# Approximate values from a learned model for real and hypothetical materials (not calculations)

SrBiO(InO₃) in Pnma, Sr vacancy hopping, ion charge: 2, path: the easiest by ML-HSE06 on a learned potential's paths -> migration barrier 2.30 eV
Sn in Fd3̄m, dilute Zn dopant by ML-DFT-r2SCAN -> heat of solution from its element 0.50 eV